Surrogate-model predictions

ML-predicted HSE06 run on bixbyite Sc2O3, vacancy on the Sc sublattice adjacent to a vacant Sc site finished: stabilization energy of the pair in v_Sc(-3) + v_Sc(-3) → v_Sc–v_Sc(-6) = -1.78 eV